At the ML-HSE level, the (110) surface of CuSc5S8 in F-43m (from the bulk band edges) shows an ionization energy of 6.23 eV.